Estimates only: a machine-learned model predicted what each named method would give, and no value below is a calculation or measurement. Some random noise has been added.

We consider CaSi on Si(110) with interstitial chlorine at the interface (remark: an idealized interface), for which the ML-predicted DFT-r2SCAN segregation energy (final minus initial energy as the dopant leaves the semiconductor interior for the best interface site) is -2.28 eV.
If you need the segregation energy (final minus initial energy as the dopant leaves the semiconductor interior for the best interface site) for one nitrogen atom in place of a host Si atom at the interface between Ti$_3$Pt$_5$ and Si(110) (remark: an idealized interface), ML-predicted DFT-r2SCAN gives -2.16 eV.
The ML-predicted DFT-r2SCAN number for the interface segregation energy (lowest-energy interface site minus semiconductor bulk site) of substitutional magnesium at the plane of contact between AuGa and SiGe(001) (remark: an idealized interface) is about -2.29 eV.
For silver at an interstitial site where Y meets Si(111) (remark: an idealized interface), we find the ML-predicted DFT-r2SCAN segregation energy (dopant energy at the best interface site minus that inside the semiconductor) to be -3.2 eV.
Method: ML-predicted DFT-r2SCAN; property: segregation energy per atom (most stable interface position minus a position inside the semiconductor); structure: an interface between ZrW$_2$ and Si(001) containing the Cr_i defect (remark: an idealized interface); value: -2.4 eV.
For the segregation energy (final minus initial energy as the dopant leaves the semiconductor interior for the best interface site) of interstitial tantalum at the plane of contact between YGa and Si(111) (remark: an idealized interface), ML-predicted DFT-r2SCAN yields -2.99 eV.
In this work, the interface segregation energy (lowest-energy interface site minus semiconductor bulk site) for substitutional antimony at the Ge(001) face beneath a layer of a-AlLaO$_3$ (remark: an idealized interface; a learned potential made the glass) at the ML-predicted DFT-r2SCAN level is -0.24 eV.
The ML-predicted DFT-r2SCAN dopant segregation energy (best interface site relative to the semiconductor interior, negative if the interface is preferred) for an interstitial chromium atom at the buried interface of GdSi$_2$-covered Si(001) (remark: an idealized interface) is -1.5 eV.
With exchange and correlation described by ML-predicted DFT-r2SCAN, the segregation energy (negative when the best interface site is more stable than a site inside the semiconductor) for indium on the Si sublattice at the interface that SiGe(001) forms with VSi$_2$ (remark: an idealized interface) is -1.2 eV.
We report the ML-predicted DFT-r2SCAN segregation energy per atom (most stable interface position minus a position inside the semiconductor) for fluorine at an interstitial site at an interface site in the a-ScTaO$_4$/SiGe(001) stack (remark: an idealized interface; a learned potential made the glass) as -1.4 eV.
Question: For a substitutional nitrogen atom in the interfacial region of TiCu$_2$Al/Si(111) (remark: an idealized interface), what is the segregation energy (final minus initial energy as the dopant leaves the semiconductor interior for the best interface site) in ML-predicted DFT-r2SCAN? Answer: -3.3 eV.
According to ML-predicted DFT-r2SCAN, the bulk-to-interface transfer energy (dopant energy at the best interface site minus that in the semiconductor) for a single molybdenum interstitial placed at the Na-on-Ge(110) interface (remark: an idealized interface) equals -2.5 eV.
The table lists the ML-predicted DFT-r2SCAN segregation energy (best interface site versus semiconductor bulk, negative values favour pile-up) for the N_i defect at the interface between W and Si(111) (remark: an idealized interface) as -1.85 eV.
Our ML-predicted DFT-r2SCAN estimate of the bulk-to-interface segregation energy for one lithium atom in an interstitial position placed at the Zr$_5$Ge$_3$-on-Si(111) interface (remark: an idealized interface) is about -0.7 eV.
For a system consisting of a single nitrogen interstitial at the junction of HfC (rock salt) and SiGe(001) (remark: an idealized interface), the ML-predicted DFT-r2SCAN segregation energy is -3.6 eV.
ML-predicted DFT-r2SCAN predicts the best-site segregation energy for Hf$_3$Si$_2$ (U3Si2 type) on Si(001) with the magnesium-on-Si substitution at the interface (remark: an idealized interface) to be about -2.5 eV.
The ML-predicted DFT-r2SCAN data give the segregation energy (negative when the best interface site is more stable than a site inside the semiconductor) for Ni$_2$Ga$_3$ on Si(001) with substitutional tin at the interface (remark: an idealized interface) as -0.3 eV.
In the case of a single tellurium atom replacing Si at the interface between Sr and Si(001) (remark: an idealized interface), the segregation energy per dopant atom from ML-predicted DFT-r2SCAN is -2.3 eV.
